Machine-learning estimates, not calculations

{"formula": "anatase TiO2", "sg": "I41/amd", "case": "Nb on Ti's site next to S on O's site", "xc": "ML-predicted HSE06", "remark": "shallow levels aren't counted", "transition level above valence band (+5/+3) [eV]": 1.94}
{"formula": "wurtzite AlN", "sg": "P6₃mc", "case": "Naᵢ-Zn_Al associate", "xc": "ML-HSE06", "remark": "shallow levels aren't counted", "transition level above valence band (+1/0) [eV]": 0.34}
{"formula": "cubic BAs", "sg": "F-43m", "case": "In on B's site next to Se on As's site", "xc": "ML-HSE06", "remark": "shallow levels aren't counted", "transition level above valence band (+1/-1) [eV]": 1.71}
{"formula": "diamond cubic Si", "case": "Zn_Si-In_Si associate", "xc": "ML-estimated HSE06", "remark": "shallow levels aren't counted", "transition level above valence band (0/-1) [eV]": 0.51}
{"formula": "monoclinic ZrO₂", "sg": "P2₁/c", "case": "Ca_Zr-As_Zr associate", "xc": "surrogate HSE06", "remark": "shallow levels aren't counted", "transition level above valence band (+1/-1) [eV]": 1.24}
{"formula": "InGaZnO4", "sg": "P2/m", "case": "Ag on Ga's site next to Si on In's site, an ordered alloy", "xc": "ML-estimated HSE06", "remark": "shallow levels aren't counted", "transition level above valence band (+2/+1) [eV]": 0.26}
{"formula": "2H-MoS₂", "sg": "P6₃/mmc", "case": "Clᵢ-Ga_Mo associate", "xc": "ML-HSE06", "remark": "shallow levels aren't counted", "transition level above valence band (0/-1) [eV]": 0.14}
{"formula": "h-BN", "case": "Bᵢ-F_N associate", "xc": "ML-estimated HSE06", "remark": "shallow levels aren't counted", "transition level above valence band (0/-1) [eV]": 3.82}
{"formula": "theta-Al₂O₃", "case": "V_Al-Ca_Al associate", "xc": "ML-estimated HSE06", "remark": "shallow levels aren't counted", "transition level above valence band (+1/0) [eV]": 0.84}
{"formula": "wurtzite GaN", "case": "Ti_Ga-Cl_N associate", "xc": "ML-HSE06", "remark": "shallow levels aren't counted", "transition level above valence band (+3/+2) [eV]": 1.48}
{"formula": "wurtzite ZnO", "sg": "P6₃mc", "case": "P_Zn-N_O associate", "xc": "estimated HSE06", "remark": "shallow levels aren't counted", "transition level above valence band (+2/0) [eV]": 2.35}
{"formula": "baddeleyite-type HfO₂", "case": "V_Hf-N_O associate", "xc": "surrogate HSE06", "remark": "shallow levels aren't counted", "transition level above valence band (+3/+1) [eV]": 1.93}
{"formula": "cuprite Cu₂O", "case": "Br_O-Br_O associate", "xc": "ML-estimated HSE06", "remark": "shallow levels aren't counted", "transition level above valence band (+2/0) [eV]": 0.83}
{"formula": "2H-WSe₂", "sg": "P6₃/mmc", "case": "Coᵢ-Ga_Se associate", "xc": "ML-estimated HSE06", "remark": "shallow levels aren't counted", "transition level above valence band (+1/0) [eV]": 0.18}
{"formula": "hafnium zirconium oxide HfZrO₄", "sg": "Pc", "case": "Si_Zr-La_Hf associate, ordered alloy", "xc": "ML-HSE06", "remark": "shallow levels aren't counted", "transition level above valence band (+2/+1) [eV]": 0.47}
{"formula": "cubic Y₂O₃", "sg": "Ia3̄", "case": "Si_O-Ba_Y associate", "xc": "ML-predicted HSE06", "remark": "shallow levels aren't counted", "transition level above valence band (+5/+3) [eV]": 2.3}
{"formula": "hexagonal La2O3", "sg": "P-3m1", "case": "Be on La's site next to P on La's site", "xc": "surrogate HSE06", "remark": "shallow levels aren't counted", "transition level above valence band (-4/-5) [eV]": 5.11}
{"formula": "4H-SiC", "case": "S_C-S_C associate", "xc": "ML-HSE06", "remark": "shallow levels aren't counted", "transition level above valence band (+1/0) [eV]": 2.82}
{"formula": "rhombohedral LaAlO₃", "case": "Oᵢ-B_La associate", "xc": "ML-estimated HSE06", "remark": "shallow levels aren't counted", "transition level above valence band (+4/+2) [eV]": 0.2}
{"formula": "monoclinic Ga₂O₃", "case": "Crᵢ-Mo_Ga associate", "xc": "ML-predicted HSE06", "remark": "shallow levels aren't counted", "transition level above valence band (+5/+4) [eV]": 1.01}
{"formula": "zircon-type HfSiO₄", "case": "Y_Hf-Mo_Hf associate", "xc": "ML-predicted HSE06", "remark": "shallow levels aren't counted", "transition level above valence band (-2/-3) [eV]": 6.66}
{"formula": "rutile GeO₂", "case": "Kᵢ-Na_Ge associate", "xc": "surrogate HSE06", "remark": "shallow levels aren't counted", "transition level above valence band (+2/+1) [eV]": 0.15}
{"formula": "α-quartz SiO2", "sg": "P3221", "case": "Fe on Si's site next to interstitial K", "xc": "ML-predicted HSE06", "remark": "shallow levels aren't counted", "transition level above valence band (0/-2) [eV]": 7.2}
{"formula": "antiferrodistortive SrTiO₃", "case": "Feᵢ-Mg_Ti associate", "xc": "estimated HSE06", "remark": "shallow levels aren't counted", "transition level above valence band (+1/0) [eV]": 1.34}